Estimates, from a fitted model

# ML-estimated band gap [eV]; ML-estimated elastic modulus E [GPa]; ML-estimated average volume per atom [Å³]
Cs<sub>4</sub>As<sub>3</sub>BiS<sub>7</sub>: 1.7 22 31.8
In<sub>0.69</sub>Ni<sub>0.31</sub>TaO<sub>4</sub>: 3.8 210 11.73
Si<sub>0.3</sub>Te<sub>0.7</sub>O<sub>2</sub>: 4.5 78 13.85
Al<sub>0.64</sub>In<sub>0.1235</sub>C<sub>0.0065</sub>Ga<sub>0.23</sub>N: 4.2 260 11.24
LaRhWS6: 1.3 70 21.0
Ba<sub>0.02</sub>Sr<sub>0.98</sub>O: 5.6 140 17.18
K<sub>0.95</sub>SbAu<sub>0.05</sub>: 0.9 20 38.7
Zn<sub>0.8</sub>Mn<sub>0.2</sub>SO<sub>4</sub>: 5.6 80 12.07